| Formula | Theory | Density [g/cc] |
|---|---|---|
| non-crystalline Si0.64Al0.36O0.91N0.607 | an ML model of a learned potential | 2.77 |
| amorphous As77Se23 | an ML model of a learned potential | 4.47 |
| non-crystalline 60.1SiO2–21Al2O3–18.9La2O3 (mol%) | an ML model of a learned potential | 3.66 |
| amorphous S48Ta31Sr21 oxide | an ML model of a learned potential | 4.59 |
| amorphous As36Ge9Si10S32Te13 | an ML model of a learned potential | 3.56 |
| non-crystalline 37.9La2O3–48.5SiO2–13.6Sc2O3 (mol%) | an ML model of a learned potential | 4.85 |
| non-crystalline 71SiO2–14.8Y2O3–14.2Sc2O3 (mol%) | an ML model of a learned potential | 3.28 |
| amorphous Al62Sc21Sb17 oxide | an ML model of a learned potential | 3.57 |
| amorphous Sc58Si22Y20 oxide | an ML model of a learned potential | 3.86 |
| non-crystalline Si11Se69Te20 | an ML model of a learned potential | 4.20 |
| amorphous Sb24Si4Se49Te23 | an ML model of a learned potential | 5.10 |
| non-crystalline 61.4SiO2–13.6Al2O3–25SrO (mol%) | an ML model of a learned potential | 2.89 |
| amorphous Sr65Si35 oxynitride with 34% N | an ML model of a learned potential | 4.02 |
| non-crystalline Si0.74Sc0.14Y0.12O1.138N0.488 | an ML model of a learned potential | 3.07 |
| non-crystalline 55.1SiO2–15.2Y2O3–15.2Al2O3–14.5La2O3 (mol%) | an ML model of a learned potential | 3.99 |
| non-crystalline 75.8SiO2–13.7Al2O3–10.6Ta2O5 (mol%) | an ML model of a learned potential | 3.12 |